Machine-learning estimates, not calculations

Formula  Space group  System  Theory  Remark  Result
SiC  P63mc, hexagonal  Ru_i migration, 4H, charge state +1  ML-estimated DFT-r2SCAN  -  migration barrier 2.32 eV
SnO2  P42/mnm, tetragonal  As_i migration, rutile, charge state +1  ML-predicted DFT-r2SCAN  -  migration barrier 0.75 eV
zinc blende InP  -  C_i-Se_P associate  ML-predicted DFT-HSE06  -  binding energy (positive if they attract) (Se_P(+1) + C_i(-1) + e⁻ → Se_P–C_i(-1)) 0.57 eV
α-Al2O3  R-3c  Ca on Al's site next to Sn on Al's site  ML-DFT-HSE06  shallow levels aren't counted  transition level below conduction band (+1/0) 7.45 eV
monoclinic HfO2  -  Si_Hf-Cu_Hf associate  ML-DFT-HSE06  -  binding energy (positive if they attract) (between neutral defects) 1.08 eV
rhombohedral LaAlO3  R-3c  Ba on Al's site next to interstitial F  ML-estimated DFT-HSE06  -  binding energy (positive if they attract) (Ba_Al(+1) + F_i(0) → Ba_Al–F_i(+1)) 1.28 eV
wurtzite AlN  P63mc  Y on Al's site next to interstitial Cl  estimated DFT-HSE06  shallow levels aren't counted  transition level above valence band (+1/0) 3.08 eV
diamond-cubic Ge  Fd-3m, cubic  interstitial hydrogen paired with a substitutional vanadium impurity  surrogate DFT-HSE06  -  binding energy (positive if they attract) (Fermi level at mid-gap) 1.14 eV
cubic CdTe  -  H_i-C_Cd associate  ML-DFT-HSE06  -  binding energy (positive if they attract) (C_Cd(+2) + H_i(+1) → C_Cd–H_i(+3)) 0.21 eV
InGaZnO4  P2/m, monoclinic  v_Zn-Si_Zn associate, ordered alloy  estimated DFT-HSE06  shallow levels aren't counted  transition level above valence band (+1/0) 0.65 eV
2H-WS2  P63/mmc, hexagonal  Ni_i-Nb_W associate  ML-estimated DFT-HSE06  -  binding energy (positive if they attract) (Nb_W(-1) + Ni_i(0) → Nb_W–Ni_i(-1)) 0.09 eV
GaAs  F-43m, cubic  Hf_i migration, zinc-blende, charge state +2  ML-predicted DFT-HSE06  -  migration barrier 1.77 eV
diamond cubic Si  Fd-3m  interstitial F next to interstitial Ni  ML-predicted DFT-HSE06  -  binding energy (positive if they attract) (F_i(+1) + Ni_i(0) → F_i–Ni_i(+1)) 0.21 eV
GaN  P63mc, hexagonal  Pd_i migration, wurtzite, charge state +1  ML-predicted DFT-r2SCAN  -  migration barrier 0.86 eV
GaSb  F-43m, cubic  gallium-vacancy-assisted migration of gallium-site yttrium, zinc-blende, charge state +3  ML-DFT-r2SCAN  -  migration barrier 1.94 eV
TiO2  I41/amd  As migration by the interstitial mechanism, anatase, charge +3  estimated DFT-r2SCAN  -  migration barrier 1.44 eV
zinc blende SiGe  F-43m, cubic  interstitial vanadium paired with interstitial oxygen, ordered alloy  ML-predicted DFT-HSE06  shallow levels aren't counted  transition level above valence band (+2/+1) 0.16 eV
MgO  Fm-3m, cubic  Fe_i-C_Mg associate  ML-predicted DFT-HSE06  -  binding energy (positive if they attract) (C_Mg(-1) + Fe_i(0) → C_Mg–Fe_i(-1)) 3.15 eV
tetragonal SrTiO3  I4/mcm  Ga on O's site next to Se on O's site  estimated DFT-HSE06  -  binding energy (positive if they attract) (Ga_O(+5) + Se_O(0) → Ga_O–Se_O(+5)) 0.5 eV
cubic BAs  F-43m  interstitial Cr next to interstitial Cu  ML-estimated DFT-HSE06  -  binding energy (positive if they attract) (Cr_i(0) + Cu_i(-1) → Cr_i–Cu_i(-1)) 0.83 eV
ZrO2  P21/c, monoclinic  W_i migration, monoclinic, charge state 0  surrogate DFT-HSE06  -  migration barrier 2.81 eV
In2O3  Ia-3, cubic  indium-vacancy-assisted migration of indium-site niobium, bixbyite, charge state -1  surrogate DFT-HSE06  -  migration barrier 3.08 eV
β-Si3N4  P63/m, hexagonal  I_N-C_Si associate  ML-predicted DFT-HSE06  shallow levels aren't counted  transition level below conduction band (+2/+1) 3.24 eV
bixbyite Y2O3  -  Na_i-B_Y associate  ML-predicted DFT-HSE06  shallow levels aren't counted  transition level above valence band (+1/0) 4.74 eV